Rough figures, taken from calculations and perturbed at random.

The approximate r2SCAN result for the metastable transition level ε(0/1+) measured from the VBM of a defect pair of a H interstitial defect and O-site F (H_{i}–F_{O}) in baddeleyite (ZrO2) is about 1.48 eV.
The approximate r2SCAN data give the energy of segregation from the germanium interior to the interface for B in place of Ge at the interface of GaAs on Ge(001) (1.55×10¹⁴ per cm²) as 0.0 eV.
At the approximate HSE06 + spin-orbit coupling level, the segregation energy relative to the bulk for B for Ge in the film (site 3, with 4 Ti and 3 Si as neighbours) at a contact of amorphous Ti0.50(Si,Ge)0.50 on Si0.5Ge0.5, wide sample 3 is about -1.33 eV.
Note that the approximate r2SCAN+rVV10 with HSE06 band edges CBM of the top layer relative to the bottom layer for the SiH/WSTe vdW heterojunction is 0.92 eV.
Based on approximate r2SCAN with HSE06 band edges, the φBp for Hf2Ni on c-BN(001) (remark: this method failed its lab check) is estimated at about 2.5 eV.
The approximate HSE06 functional places the E_mig along [1 2 -1] for S hopping between interstitial positions in rhombohedral AlLaO3 (+2 charge state) at 2.0 eV.
The approximate HSE06 + spin-orbit coupling segregation energy relative to the bulk for a-Ti0.33(Si,Ge)0.67/Si0.5Ge0.5 contact sample 2 with Sb incorporated on Ge site 4 (layer 1, neighbouring atoms: 2 Ti, 2 Ge, 1 Si) is -1.3 eV.
For a defect pair of a vacant Al site and Al-site Ca (Va_{Al}–Ca_{Al}) in α-Al2O3 (R-3c, #167) (remark: Ca_Al–v_Al(0) can rearrange into a lower defect; Ca_Al–v_Al can rearrange into a lower defect; v_Al can rearrange into a lower defect), approximate HSE06 gives the binding energy of the complex for neutral pair from neutral constituents (isolated defects minus complex) as about 1.47 eV.
Based on approximate r2SCAN, the grain boundary segregation free energy for Cu in Ni at 600 K is estimated at about -0.45 eV.
For Co with Pb in solid solution (500 K), we find the approximate r2SCAN grain boundary segregation free energy to be about -0.9 eV.
Here the upper bound for the barrier height of long-range 3-D migration for Ge hopping between interstitial positions in tetragonal SnO (neutral) is given by approximate r2SCAN as about 1.5 eV.
Method: approximate r2SCAN+rVV10 with HSE06 band edges; property: φBp; structure: an YPt3 (100) contact on CaHCl (001) (remark: this method failed a lab check: a barrier's change between two metals on one substrate); value: 2.48 eV.
Approximate HSE06 migration energy (Em) for three-dimensional transport for Ta hopping between interstitial positions in ordered zinc-blende SiGe (+1 charge state, unpaired electrons: 2): about 1.98 eV.
The approximate r2SCAN number for the ΔE for solute transfer (bulk InP → bulk In0.5Al0.5As) of the Mn-on-Al or Mn-on-In substitutional defect at the interface of In0.5Al0.5As on (001) InP (incorporated dose: 1.43x10^14 at/cm2) is about 0.00 eV.
Result for Mo migration by the interstitial mechanism in AlN (P63mc, wurtzite, charge +2, unpaired electrons: 2), approximate r2SCAN level, (0 0 1) in-plane migration barrier: about 2.20 eV.
When the MgCl2/WSi2N4 vdW heterojunction is treated with approximate r2SCAN+rVV10 with HSE06 band edges, the CBM of the top layer relative to the bottom layer is about 1.07 eV.
